ML-r2SCAN+rVV10 predicts that ZrO2 (100) (P4_2/nmc)/YSF (0001) (P6_3/mmc) has a dipole-induced potential shift at the interface of -1.4 eV. ML-DFT (r2SCAN) gives Ho3CoSi3 (C2/m) a C33 of 198 GPa. ML-r2SCAN+rVV10 predicts that La3AcLi8Rb4As8 (#164) has an electron effective mass along the c axis of 1.5 m0. ML-DFT (r2SCAN) predicts that Au20Ga2ErY (#99) has a DOS at EF of 0.32 per eV per atom. ML-DFT (r2SCAN) predicts that ScAu3Ga7 (R-3c) has a ρ of 10 g/cc. ML-r2SCAN shifted to the HSE06 gap predicts that RhSnMgCs2Br2F8 (#166) has a birefringence at 589 nm of 0.13. ML-DFT (r2SCAN) predicts that Ga5AgCo4 (#123) has a mean-field ordering temperature of 360 K. ML-DFT (r2SCAN) predicts that BaCu4As3 (P4/mmm) has a B of 72 GPa. ML-DFT (r2SCAN) gives AgPtZr2 (#11) an interband contribution to ε2 at 0.5 eV of 64. ML-DFT (r2SCAN) predicts that MgAu (#51) has a reflectivity at 450 nm of 84 %. ML-DFT (r2SCAN) gives Ru4MnSc3 (#164) an interband contribution to ε2 at 1 eV of 29. ML-DFT (r2SCAN) gives LaBS3 (Pna21) an electron effective mass along the c axis of 4 m0. ML-DFT (r2SCAN) gives a neutral vacancy on the Cu sublattice in PbCu2Y2 (#136) (under copper-rich conditions) a formation energy before relaxation of 0.7 eV. ML-DFT (r2SCAN) gives Ni8Sc5B6C7 (#139) a largest magnetic moment from the spin density integrated over an atomic sphere of 0.3 μB. ML-DFT (r2SCAN) predicts that PtSr3O4 (#139) has a frequency of the highest polar LO mode of 615 cm-1. ML-r2SCAN+rVV10 predicts that C8H5GaO4 (#14) has a Debye sound velocity vD of 2.2 km s⁻¹. ML-DFT (r2SCAN) predicts that K3TeO3F3 (R3) has a phonon contribution to the Helmholtz free energy (T = 50 K) of 49 meV atom⁻¹. ML-r2SCAN+U predicts that FeTi15O32 (I-4m2) has a magnetisation μ0M of 0.07 T. ML-r2SCAN shifted to the HSE06 gap predicts that Cs4Rb6SnW2O6F9 (Pc) has an ideal solar cell efficiency η (thickness L = 0.5 μm, direct absorption) of 4 %. ML-DFT (r2SCAN) predicts that Ga2Na4B2As2O13 (#14) has a Poisson's coefficient ν of 0.28. ML-DFT (r2SCAN) gives AlY2Si2 (#127) an interband contribution to ε2 at 1.5 eV of 23. ML-r2SCAN shifted to the HSE06 gap predicts that Nb3SbP6Se24 (#7) has an estimated energy difference ΔE (absorption onset minus band gap) of 0.08 eV. ML-DFT (r2SCAN) predicts that AuPdPtIn (F-43m) has a wavelength of the reflectance dip of 493 nm. ML-r2SCAN+rVV10 and r2SCAN predicts that CdNa2TeS (#46) has an abs(dh) of 1.8 pC/N.